Estimated by a model fitted to DFT

When the 1NN complex of an extra N atom between lattice sites with a single W atom replacing Al in w-AlN is calculated with estimated HSE06, the defect-pair binding energy for W_Al(+1) + N_i(0) → W_Al–N_i(+1) is 2.49 eV.
When a pair made of a Si-for-S substitution and an interstitial vanadium atom in molybdenite (MoS2) (P63/mmc, no. 194) is calculated with estimated HSE06, the pair binding energy (energy cost of separating the pair) for Si_S^{-1} + vanadium_i^{0} -> (Si_S–vanadium_i)^{-1} is 1.57 eV.
When the Ba_Hf-Sr_Hf pair in baddeleyite-type HfO2 is calculated with surrogate HSE06 (remark: shallow levels aren't counted), the energy of the 0/-2 transition below the conduction band bottom is 4.14 eV.
When interstitial C next to interstitial Li in zinc-blende CdTe is calculated with surrogate HSE06, the stabilization energy of the pair in C_i(0) + Li_i(+1) → C_i–Li_i(+1) is 0.36 eV.